Machine-learning estimates, not calculations

ML-HSE06 run on wurtzite GaN (P63mc), Se_N-V_Ga pair finished: binding energy of the complex formed via Se_N(+1) + v_Ga(-2) → Se_N–v_Ga(-1) = 2.91 eV
estimated HSE06 run on low quartz (SiO2), Ag on the Si site paired with a Te_O substitution finished: binding energy (positive if they attract) (Ag_Si(0) + Te_O(+2) → Ag_Si–Te_O(+2)) = 6.92 eV
ML-HSE06 run on beta-Si3N4, Ag_Si-La_Si pair finished: complex binding energy, Ag_Si(-1) + La_Si(-1) → Ag_Si–La_Si(-2) = 0.44 eV
ML-estimated HSE06 run on 4H-SiC (P63mc), Al on Si's site next to As on C's site finished: binding energy of the complex formed via Al_Si(-1) + As_C(+1) → Al_Si–As_C(0) = 0.53 eV
ML-HSE06 run on α-Al2O3 (R-3c), Sr on Al's site next to interstitial H finished: fixed-charge binding energy (q = +2) = 0.38 eV
ML-predicted HSE06 run on cuprite (Cu2O), Y_Cu-V_O pair finished: fixed-charge binding energy (q = +2) = 0.23 eV
ML-estimated HSE06 run on rutile SnO2, interstitial Cl atom paired with a single Lu atom replacing Sn at nearest-neighbour distance finished: pair binding energy (Lu_Sn(0) + Cl_i(+1) → Lu_Sn–Cl_i(+1)) = 1.07 eV
ML-estimated HSE06 run on Hf0.5Zr0.5O2 in hafnia's polar orthorhombic form, with Hf and Zr in alternate (001) planes, first-neighbour pair formed by Ca on the Hf sublattice and the Ca-on-Zr substitution finished: E_B (neutral) = 0.86 eV
ML-HSE06 run on anatase TiO2, 1NN complex of S at a site normally held by O with a single Be atom replacing Ti finished: binding energy (positive if they attract) (Be_Ti(-2) + S_O(0) → Be_Ti–S_O(-2)) = 0.9 eV
ML-HSE06 run on monoclinic HfO2, Be on Hf's site next to Se on O's site finished: pair binding energy for a Fermi level at the host's own trapped hole's level = 3.45 eV
ML-predicted HSE06 run on zinc-blende SiGe, In on Si's site next to N on Si's site, an ordered alloy finished: energy gain upon In_Si(-1) + N_Si(0) → In_Si–N_Si(-1) = 0.32 eV
ML-estimated HSE06 run on hexagonal La2O3, Be on La's site next to interstitial Mn finished: energy released by the reaction Be_La(-1) + Mn_i(+3) → Be_La–Mn_i(+2) = 2.07 eV
estimated HSE06 run on cubic CdTe, La on the Cd sublattice directly beside the Nb_Cd substitutional defect finished: equilibrium binding energy at mid-gap = -0.14 eV
ML-estimated HSE06 run on bulk hexagonal BN, In on B's site next to S on N's site finished: Fermi-level-dependent binding energy at the conduction band's bottom = 2.58 eV
surrogate HSE06 run on monoclinic ZrO2, Ca on Zr's site next to S on O's site finished: binding energy (attraction positive) for Ca_Zr(0) + S_O(+4) → Ca_Zr–S_O(+4) = 2.81 eV
surrogate HSE06 run on β-Ga2O3, complex of C in place of one Ga atom and an O atom at an interstitial site finished: binding energy for all-neutral constituents = 2.48 eV
ML-estimated HSE06 run on Si2N2O (Cmc21), F_O-Sn_Si complex finished: energy released by the reaction F_O(-1) + Sn_Si(-2) → F_O–Sn_Si(-3) = 0.16 eV
ML-HSE06 run on wurtzite ZnO, Ti substituting for Zn with N substituting for O as its nearest neighbour finished: complex binding energy, N_O(-1) + Ti_Zn(+2) → N_O–Ti_Zn(+1) = 1.71 eV
ML-HSE06 run on bixbyite In2O3 (Ia-3), extra, interstitial Cl atom beside a W atom occupying an In site finished: binding energy (positive if they attract) (Fermi level at the conduction band's bottom) = -0.29 eV
ML-predicted HSE06 run on wurtzite AlN, S on N's site next to Si on N's site finished: reaction energy gain for S_N(+1) + Si_N(+1) → S_N–Si_N(+2) = -0.14 eV
ML-HSE06 run on cubic BAs (F-43m), Nb occupying one B site immediately neighbouring a single Y atom replacing B finished: binding energy with pair and constituents neutral = 0.2 eV
ML-estimated HSE06 run on diamond cubic Si (Fd-3m), nearest-neighbor pair of interstitial oxygen and an extra, interstitial copper atom finished: binding energy with pair and constituents neutral = 0.24 eV
estimated HSE06 run on InGaZnO4 (P2/m), complex of B substituting for Ga and Zr at an In site, an ordered alloy finished: binding energy (positive if they attract) (B_Ga(+1) + Zr_In(+1) → B_Ga–Zr_In(+2)) = -0.14 eV
ML-estimated HSE06 run on In0.5Ga0.5As, with In and Ga in alternate (001) planes (the real alloy is mostly random), Ba on Ga's site next to Zr on In's site finished: binding energy for E_F pinned at the conduction band's bottom = 0.35 eV
ML-HSE06 run on quartz-type GeO2, nearest-neighbour configuration of a single Si atom replacing Ge and one Al atom in place of a host Ge atom finished: binding energy of the pair in charge state +1 = 0.24 eV
ML-estimated HSE06 run on zinc-blende GaP, nearest-neighbour configuration of substitutional Be on the Ga site and Sr at a site normally held by Ga finished: binding energy (positive if they attract) (between neutral defects) = 0.89 eV
surrogate HSE06 run on rhombohedral LaAlO3 (R-3c), single Ag atom replacing La as a nearest neighbour of interstitial F finished: energy lowering upon pairing, Ag_La(-2) + F_i(-1) → Ag_La–F_i(-3) = 0.1 eV
ML-predicted HSE06 run on hafnon, HfSiO4, O on Hf's site next to Se on O's site finished: association energy for O_Hf(-2) + Se_O(0) → O_Hf–Se_O(-2) = 2.57 eV